Surrogate-model predictions for real and hypothetical materials.

| Compound | Method | Remark | Conduction band offset ΔEc (positive if lower in In0.0625Al0.75Ga0.1875As0.75P0.25) [eV] |
|---|---|---|---|
| In0.0625Al0.75Ga0.1875As0.75P0.25/Al0.6875Ga0.3125As0.375P0.625 (substrate: InP(110)) | ML-HSE06 + SOC | this method failed a lab check | -0.17 |